Estimates, from a fitted model

For each compound: ML-estimated mean atomic volume [Å³/atom]; ML-estimated thermal conductivity [W/(cm K)]; ML-estimated heat of formation [eV/atom]; ML-estimated elastic modulus [gigapascals]
SnGaEuH = 21.1 0.043 -0.53 69
CeCo1.8Mn0.2Si2 = 15.53 0.11 -0.72 200
SnCdEuS4 = 25.2 0.013 -1.2 50
Sn2Br = 31.1 0.016 -0.43 31
VTmS4 (#141) = 21.7 0.028 -1.4 62
Yb2IrSn8 = 24.7 0.13 -0.46 90
Ti2NaN3 = 12.02 0.10 -1.4 180
Li2SrP2CoO8 = 11.53 0.023 -2.6 100
AlH3Au6C3O15 = 12.74 0.022 -0.9 49
MnSiS = 15.95 0.066 -0.63 130
SrCu3Zr0.12Ti3.88O12 = 10.29 0.032 -2.6 260
Y3Al3Bi2O12 = 12.70 0.024 -3.0 180
FeKCs2F6 = 18.56 0.014 -2.9 43
CaCdSbF = 21.8 0.017 -1.8 52
C2H5IN6OPb = 13.07 0.012 -0.08 20
La2P12Os25 = 14.43 0.09 -0.28 280
Al2Fe3Tb3Si = 18.43 0.027 -0.49 130
Ga4CdSSb4 = 27.6 0.039 -0.30 71
MoCoPr2BrO7 = 15.03 0.017 -2.6 90
Si2H3Cr2Cl5 = 19.08 0.016 -0.8 27
Cd2Ca = 25.7 0.34 -0.32 56
NiMgGa2O4 = 10.41 0.075 -2.2 210
LiInBr4 = 30.2 0.009 -1.3 19
FeKGeO4 = 15.64 0.033 -1.9 59